Estimates for ideal, clean interfaces

| compound | theory | remark | work of separation [J/m²] |
|---|---|---|---|
| Pm-3n V3Sb (110)/P4_32_12 ZnP2 (001) | ML-estimated r²SCAN+rVV10 | this method failed a lab check: work of separation | 3.7 |
| Pnma NdScO3 (100)/F-43m AlAs (110) | ML-estimated r²SCAN+rVV10 | - | 2 |
| Cmcm YSi (001)/Pm-3m VTc (110) | ML-estimated r²SCAN+rVV10 | - | 3.2 |
| Fm-3m HoS(100) on Fdd2 Y3Ge5(011) | ML-estimated r²SCAN+rVV10 | - | 1.1 |
| Fe (110)/N-terminated TaN (10−12) (tungsten carbide type) interface | ML-estimated r²SCAN+rVV10 | this method has passed no lab check, and failed one on pairs that react | 3.1 |
| I4/mcm Fe2B(101) on Fm-3m CaF2(111) | ML-estimated r²SCAN+rVV10 | this method failed a lab check: work of separation | 0.7 |
| Fm-3m Au (110)/P6/mmm LaCu2 (10-11) | ML-estimated r²SCAN+rVV10 | - | 2.9 |
| Fm-3m DyH2 (110)/Pm-3m HfRu (110) | ML-estimated r²SCAN+rVV10 | - | 2.2 |
| I4/mcm Hf2Si (001)/Pbam Ru5Si3 (010) | ML-estimated r²SCAN+rVV10 | - | 4.8 |
| Pm-3m YbHg (111)/Fm-3m Fe3Si (111) | ML-estimated r²SCAN+rVV10 | - | 2.3 |
| P6_3/mmc Ti (10-10)/Pnma Ni2Si (100) | ML-estimated r²SCAN+rVV10 | - | 4.9 |
| C2/m Ni3Sn4 (100)/I4/mmm Mn2Au (103) | ML-estimated r²SCAN+rVV10 | - | 2.6 |
| P4_132 Ta3Al2C (100)/P4/nmm ZrSiS (001) | ML-estimated r²SCAN+rVV10 | - | 1.9 |
| Li (110)/lithiophosphate-structured Li3PO4 (010) interface | ML-estimated r²SCAN+rVV10 | this method failed a lab check: a work of adhesion's change between two substrates | 0.7 |
| P6/mmm HfB2 (10-11)/Fm-3m Ag (111) | ML-estimated r²SCAN+rVV10 | - | 2.3 |
| P63/mmc Ru(0001) on I4/mmm WSi2(110) | ML-estimated r²SCAN+rVV10 | - | 5.2 |